Estimated by a model fitted to DFT

HfRu(100) (Pm-3m) with a ScSi(111) (Cmcm) overlayer was studied in ML-predicted r2SCAN+rVV10, where its work of separation W_sep equals 4.29 J/m^2.

Within ML-predicted r2SCAN+rVV10, YNbO4(010) (C2/c) with a Cu(111) (Fm-3m) overlayer (remark: this method failed a lab check: work of separation) is found to have a work of separation W_sep of 0.65 J/m^2.

Within ML-predicted r2SCAN+rVV10, Cmcm NbB(111) on C2/c SrGeO3(11-1) (remark: this method failed a lab check: work of separation) is found to have a work of separation W_sep of 1.44 J/m^2.

Within ML-predicted r2SCAN+rVV10, Fm-3m PbSe(110) on P63/mmc K3Sb(0001) is found to have a work of separation W_sep of 0.59 J/m^2.

Within ML-predicted r2SCAN+rVV10, ScNbO4(110) (P2/c) with a CdSe(110) (F-43m) overlayer is found to have a work of separation W_sep of 0.45 J/m^2.

Within ML-predicted r2SCAN+rVV10, PbF2(111) (Fm-3m) with a NdGaO3(110) (Pnma) overlayer is found to have a work of separation W_sep of 1.11 J/m^2.

CdSe(110) (F-43m) with a LaAlO3(11-20) (R-3c) overlayer was studied in ML-predicted r2SCAN+rVV10, where its work of separation W_sep equals 0.78 J/m^2.

Within ML-predicted r2SCAN+rVV10, Pm-3m TiIr3(110) on Im-3m W(111) is found to have a work of separation W_sep of 6.52 J/m^2.

Within ML-predicted r2SCAN+rVV10, In2Ge2O7(110) (C2/m) with an Au(111) (Fm-3m) overlayer (remark: this method failed a lab check: work of separation) is found to have a work of separation W_sep of 0.85 J/m^2.

Within ML-predicted r2SCAN+rVV10, R-3m Y2C(0001) on Fdd2 PtF4(010) (remark: this method failed a lab check: work of separation) is found to have a work of separation W_sep of 7.56 J/m^2.

Within ML-predicted r2SCAN+rVV10, V(110) on LaOCl(001) (matlockite structure) (remark: this method failed a lab check: a work of adhesion's change between two substrates) is found to have a work of separation W_sep of 0.94 J/m^2.

AlAs(110) (F-43m) with a NdCd(110) (Pm-3m) overlayer was studied in ML-predicted r2SCAN+rVV10 (remark: this method failed a lab check: work of separation), where its work of separation W_sep equals 1.81 J/m^2.

Pm-3m YB6(110) on I-42d CuInSe2(110) was studied in ML-predicted r2SCAN+rVV10 (remark: this method failed a lab check: work of separation), where its work of separation W_sep equals 1.55 J/m^2.

MgAu(100) (Pm-3m) with a Ni3Si(100) (Pm-3m) overlayer was studied in ML-predicted r2SCAN+rVV10, where its work of separation W_sep equals 3.11 J/m^2.

Within ML-predicted r2SCAN+rVV10, P63mc MoN(10-10) on Im-3m Ra(100) is found to have a work of separation W_sep of 1.25 J/m^2.

Within ML-predicted r2SCAN+rVV10, ZnO(10-10) (P63mc) with a ThNi2(10-11) (P6/mmm) overlayer (remark: this method failed a lab check: work of separation) is found to have a work of separation W_sep of 2.62 J/m^2.